According to ML-r2SCAN, LaSbAl2O6 in Imm2, #44 (remark: without LO-TO splitting) has a highest optical phonon frequency at Γ of 847 1/cm. At the ML-r2SCAN level, BiTaO4 in I-4 shows an optical dielectric constant calculated with r2SCAN of 3.93. According to ML-r2SCAN, Mg2PdCuGa4 in Amm2, #38 has an estimated energy band gap of 0.00 eV. At the ML-r2SCAN level, LaMgAu4Ga2 in R-3m, #166 shows an intraband plasma frequency of 5.34 eV. According to ML-r2SCAN+rVV10 with HSE06 band edges, PrBr3 (11-20) [P6_3/m] with a PtAs2 (100) [Pa-3] overlayer (remark: 4f levels left out) has a VBM of PtAs2 relative to PrBr3 of 2.37 eV. At the ML-r2SCAN level, the Sr_Ba + Ba_Sr antisite pair in BaSrGdNbO6 in P-1, #2 (charge: 0) shows a site-exchange energy for two neighboring atoms of 0.25 eV. According to ML-r2SCAN and r2SCAN+rVV10, Rb6H4Se in Cmcm, #63 has a static k value of 7.2. At the ML-r2SCAN with HSE06 band edges level, Li at the Pu position (Li_Pu) in Ba4PuS6 in R-3c, #167 (remark: further charges may be stable) shows a (+1/0) thermodynamic transition level above the valence band edge of 0.52 eV. At the ML-r2SCAN+U level, the PdGeO4(010) surface in Pmn2_1, #31 shows an ionization potential (IP) of 7.86 eV. At the ML-r2SCAN level, Sc2Te4O11 in C222_1, #20 (remark: without LO-TO splitting) shows a highest optical phonon frequency at Γ of 828 1/cm. According to ML-r2SCAN+rVV10, KCaAcBr6 in P-31c has a m_e* of 0.90 m_0. At the ML-HSE06 level, the KYCr2S8(101) surface in I-4m2, #119 (from the bulk band edges) shows an ionization potential (IP) of 5.88 eV. At the ML model of a learned potential level, a-Si0.59Sc0.41O0.993N0.535 shows a density of 3.12 g/cc. At the ML-r2SCAN+rVV10 level, BaV3Se3 in P6_3/m, #176 shows an estimated energy band gap of 0.00 eV. At the ML-r2SCAN level, the (10-10) surface of Na15MgZn8F48 in P3 shows a surface energy of 0.39 J/m^2. At the ML-r2SCAN level, La8P12Pt18Rh17Au3 in P4/mmm, #123 shows a formation enthalpy of -0.93 eV per atom.